{"compound": "wurtz-stannite Ag2CdGeSe4", "system": "F incorporated on the Se sublattice", "method": "ML-HSE06 hybrid DFT", "remark": "further charges may be stable", "trap level E_t − E_v (0/+1) [eV]": 1.00}
{"compound": "tetragonal CsK2TaTe4", "space_group": "I-42m", "system": "missing Cs atom", "method": "ML-r2SCAN with HSE06 band edges", "remark": "further charges may be stable", "trap level E_t − E_v (0/+1) [eV]": 0.18}